Estimates from a network trained on simulations for known or invented materials (not first-principles results)

With ML-r²SCAN, we obtain for Sr7Zr(CoO3)6 (R-3) a low-frequency dielectric constant of 21.5.

Calculations on Bi2S3 (Fddd) with ML-r2SCAN and r2SCAN+rVV10 yield a low-frequency dielectric constant of 63.1.